Estimates, from a fitted model

For each compound: ML-estimated static dielectric constant; ML-estimated Young's modulus [gigapascals]; ML-estimated band gap energy [electronvolts]; ML-estimated average atomic volume [Å³/atom]; ML-estimated characteristic Debye temperature [K]
KSn4P2.6V0.4O12 10.5 49 2.37 16.40 290
Cl11Cs6RbZn2 6.0 18 6.37 34.3 140
cadmium metatantalate 35.7 200 3.92 12.14 410
CaFe2Bi2O7 37.8 110 2.06 13.16 330
P0.98As0.02 12.0 48 0.46 20.0 300
SrClI 8.8 34 5.86 32.1 180
Ba2H8RuO8 10.9 48 2.15 10.50 310
TlBr3 12.1 15 2.18 33.8 100
TaErTiS6 42.8 68 0.72 20.7 270
ReTiSeCoO8 13.6 80 2.16 13.30 340
Mg4P6ON12 8.0 210 5.34 11.48 770
TbN0.94As0.06 44.5 250 1.34 15.45 440
LiBe4AuC3 11.8 220 1.42 9.22 570
Sr2MgO2Br2 10.1 78 5.23 19.91 300
Eu2MgZrO6 21.2 210 3.06 12.42 470
LaNb3Cu3O12 41.0 180 2.09 11.76 480